Estimates, from a fitted model

Columns: ML-estimated low-frequency dielectric constant; ML-estimated bulk modulus [GPa]; ML-estimated fundamental band gap [electron volts]
Bi₀.₇Y₀.₃VO₄: 31.3 93 2.60
SrCuOSe: 15.6 60 1.02
Ba₂Y₀.₇Dy₀.₃NbCe₀.₀₁₈O₆.₀₄: 42.9 143 3.81
CaTiSnO₅: 40.2 120 3.48
Ca5O15Ta4: 36.4 141 4.47
RbBaF₃: 8.3 38.0 9.91
Na₃PrSb₂ [P3̄m1]: 19.6 33.1 0.73
BaYGaO₄: 15.2 114 5.01
K₃AlBi₂O₆: 13.0 46.0 3.01
Ba₂Ce₀.₀₁₆NbO₆.₀₃₂P₀.₀₂Y₀.₉₈: 42.7 146 3.78
Er6Ru4O17: 18.4 180 0.62
Ba4PrB3O10 [Cm]: 12.4 76 5.20
Ba₅Nb₂Ta₂S₁₅: 37.4 49.7 1.29
Cu₀.₈Ag₀.₂I: 6.6 34.1 2.93
ErMnF₃: 9.8 91 4.35
CoMoSeO6: 10.9 55 2.81
Sr₂SmNbO₆ [C2/m]: 31.3 137 3.90
CaCo0.92Al0.096Yb0.064Si1.92O6: 8.4 122 3.83
NaGeBO₄: 6.3 74 5.44
Ba₃Sr₆Ti₆Fe₂O₂₄: 63 146 2.53
Y₁₂TiO₂₀: 15.0 149 4.77
MoCl₆: 6.2 11.3 2.11
Pr2MnCoO6: 18.1 161 1.22
CrFe₄O₁₅S₃: 8.1 72 2.55